Predictions of a model fitted to DFT for real and hypothetical materials

Compound, Space group, System, Functional, Remark, Result
film of Ti(0001) on CaHCl(001), -, -, ML-r2SCAN+rVV10, this method failed a lab check, ideal work of separation (W_sep) 0.85 J/m²
Pd6Nb3Re, P21/m, (010) surface, ML-r2SCAN, -, workfunction 4.64 eV
Ni5GaP2, Immm, "vacancy-mediated P self-diffusion, path: the easiest", ML-r2SCAN+rVV10 on a learned potential's paths, -, E_mig 1.51 eV
B2Pt2O7, P21/c, -, ML-HSE06, -, predicted band-gap energy 2.60 eV
BeSiO3, C2/m, -, ML-r2SCAN, -, ΔHf -2.93 eV/atom
Rb2ReCl5F, P-1, -, ML-r2SCAN+rVV10, -, average electron effective mass 17.0 m_0
ReO3 on Si(001), -, -, ML-r2SCAN, -, interfacial energy σ -2.98 J/m²
Au alloyed with Cu (T = 600 K), -, -, ML-r2SCAN, -, free energy of grain boundary segregation -0.15 eV
amorphous Ga89Lu11 oxide, -, -, ML-r2SCAN with HSE06's shift, a learned potential made the glass; this method failed a lab check, predicted band gap energy by the Tauc method 3.52 eV
Bi2MgS4, C2/m, "V_{S}^{0} defect, under sulfur-rich conditions", ML-r2SCAN, -, defect formation energy 1.98 eV
cuprite copper(I) oxide, -, Gd_{Cu} defect, ML-r2SCAN with HSE06 band edges, further charges may be stable; 4f levels left out, (+/0) charge transition level above the VBM 1.59 eV
Zr2Ag/BP(110), -, -, ML-r2SCAN, -, interfacial energy σ -0.24 J/m²